Au3PtCa [Imma] | ML-DFT (r2SCAN) | Ranganathan–Ostoja-Starzewski anisotropy index: 1.11
Re2CoSr4S12 [P-4] | ML-r2SCAN+U | Ranganathan–Ostoja-Starzewski anisotropy index: 0.57
Nb7Ta3 [C2/m] | ML-DFT (r2SCAN) | Ranganathan–Ostoja-Starzewski anisotropy index: 0.47
B8F4Sb8 [P21] | ML-r2SCAN+rVV10 | Ranganathan–Ostoja-Starzewski anisotropy index: 6.4